1. Pt13Ga2(001) (space group #2): an ML model of the study of adsorption in HSE06+D4 (starting from r²SCAN's structures) adsorption energy E_ads of OH calculated using HSE06 with the D4 dispersion correction 0.43 eV
2. Ti2NbIn(001) (space group #123): ML-r2SCAN E_ads(Cl) from r2SCAN -2.80 eV
3. TbPt2Al3(10-10) (space group #191): ML-r2SCAN E_ads(N) from r2SCAN -1.70 eV
4. Na4MnO4(10-1) (space group #2): ML-r2SCAN OH adsorption energy using the regularized-restored SCAN (r²SCAN) functional -0.20 eV
5. SrZnY2O5(001) (space group #5): an ML model of the study of adsorption in HSE06+D4 (starting from r²SCAN's structures) H* adsorption energy ΔE_ads (hybrid DFT, HSE06+D4) 0.19 eV
6. Ir2Ag3(0001) (space group #166): ML-BEEF-vdW, on RPBE's structures BEEF-vdW oxygen adsorption energy E_ads 2.11 eV
7. Cu3Nb3S8 (space group R-3m), (0001) surface: ML-RPBE ΔE_ads(OH) at the RPBE level 0.59 eV
8. Ti17O32(010) (space group #44): ML-RPBE S adsorption energy (RPBE) -0.64 eV
9. ScHf4TaGe4(121) (space group #83): ML-r2SCAN COOH adsorption energy using the regularized-restored SCAN (r²SCAN) functional -3.08 eV
10. ordered Mg0.75Cd0.25Se(112) (space group #139): an ML model of the study of adsorption in HSE06 (starting from r²SCAN's structures) DFT-HSE06 adsorption energy of atomic hydrogen 0.93 eV
11. Ca3ZnN(100) (space group #221): ML-r2SCAN E_ads(O) from r2SCAN -2.79 eV
12. Ni2AlP(110) (space group #225): an ML model of the study of adsorption in HSE06+D4 (starting from r²SCAN's structures) adsorption energy E_ads of COOH calculated using HSE06 with the D4 dispersion correction -1.30 eV
13. U2Fe3Ga(0001) (space group #194): ML-RPBE H adsorption energy (RPBE) -0.45 eV
14. Y3MgONTe3(112) (space group #11): ML-r2SCAN H2O adsorption energy using the regularized-restored SCAN (r²SCAN) functional -1.23 eV
15. SiPbP(100) (space group #198): ML-BEEF-vdW, on RPBE's structures BEEF-vdW adsorption energy of OH -0.64 eV
16. SrHfPt(100) (space group #129): ML-RPBE H adsorption energy (RPBE) -0.67 eV
17. TiW2Ir9(111) (space group #123): ML-RPBE ΔE_ads(CH3) at the RPBE level 0.35 eV
18. Cu2HgP5S11(31-1) (space group #8): ML-r2SCAN E_ads(H) from r2SCAN -0.28 eV
19. La2YCu9(20-25) (space group #166): ML-RPBE N adsorption energy (RPBE) -1.08 eV
20. Hg3Mo15Se19(10-1) (space group #11): ML-RPBE H adsorption energy (RPBE) 0.24 eV
21. PtNi(0001) (space group #194): ML-r2SCAN CO adsorption energy using the regularized-restored SCAN (r²SCAN) functional -1.60 eV
22. Zr3C(100) (space group #223): ML-RPBE ΔE_ads(OOH) at the RPBE level 1.50 eV
23. La2CaCrO6(021) (space group #2): an ML model of the study of adsorption in HSE06+D4 (starting from r²SCAN's structures) adsorption energy E_ads of CO calculated using HSE06 with the D4 dispersion correction -0.87 eV
24. Ga4HfO8 (space group C2/m), (20-1) surface: an ML model of the study of adsorption in HSE06+D4 (starting from r²SCAN's structures) adsorption energy E_ads of OH calculated using HSE06 with the D4 dispersion correction 1.68 eV
25. RhPdP(101) (space group #129): ML-RPBE ΔE_ads(CO) at the RPBE level -1.21 eV
26. La5Ru19P12(10-10) (space group #189): ML-RPBE H adsorption energy (RPBE) -0.78 eV
27. CrMn2SiC (space group Cmcm), (150) surface: ML-r2SCAN E_ads(H) from r2SCAN -0.51 eV
28. FePdSi4(0001) (space group #166): an ML model of the study of adsorption in HSE06 (starting from r²SCAN's structures) HSE06 adsorption energy of CO -0.44 eV
29. CaMgCuAl(111) (space group #12): an ML model of the study of adsorption in HSE06 (starting from r²SCAN+rVV10's structures) HSE06 adsorption energy of CO -1.12 eV
30. La4Ni5As5(100) (space group #217): ML-RPBE O adsorption energy (RPBE) -1.70 eV
31. YNi4Zn (space group P6222), (0001) surface: an ML model of the study of adsorption in HSE06+D4 (starting from r²SCAN's structures) H* adsorption energy ΔE_ads (hybrid DFT, HSE06+D4) -1.11 eV
32. Tl3AlO6(100) (space group #11): an ML model of the study of adsorption in HSE06+D4 (starting from r²SCAN's structures) H* adsorption energy ΔE_ads (hybrid DFT, HSE06+D4) -1.84 eV